Mg₂Pd₃Sn (space group Cmmm, no. 65) by ML-r²SCAN → estimated band gap Eg 0.0 eV
Li₄FeGeO₆ (space group C2, no. 5) by ML-r2SCAN+U → estimated band gap Eg 0.5 eV